A machine-learned model estimated all of the following values to approximate the stated functional; they are not calculations or measurements. Some random noise has been added.

For reference, the ML-estimated HSE06 binding energy of the complex for neutral defects (positive if bound) for a complex of gold at a substitutional site and an interstitial manganese atom in germanium is 1.4 eV.
At the ML-estimated HSE06 level, the complex binding energy for neutral defects (positive if bound) for the S_i-La_Si associate in zinc-blende SiGe (modeled as an ordered alloy) is 2.4 eV.
ML-estimated HSE06 | a complex of a germanium substitutional and a scandium substitutional in Si | complex binding energy (positive if bound) for neutral defects | about -0.2 eV
According to ML-estimated HSE06, the binding energy E$_{b}$ (neutral pair from neutral constituents, isolated defects minus complex) for a manganese interstitial defect adjacent to manganese incorporated on the germanium sublattice in zinc-blende SiGe (F$\bar{4}$3m, no. 216, an ordered alloy) equals 2.3 eV.
ML-estimated HSE06 puts the E_bind for neutral defects (positive if bound) for a H–Mn defect pair (H_{Si}–Mn_{i}) in diamond cubic Si (Fd-3m, #227) at about 3.01 eV.
The ML-estimated HSE06 data give the pairing energy (> 0 is attractive) for neutral defects for a Ta substitutional next to Na in an interstitial position (Ta$_\text{Si}$–Na$_\text{i}$) in Si as 1.9 eV.
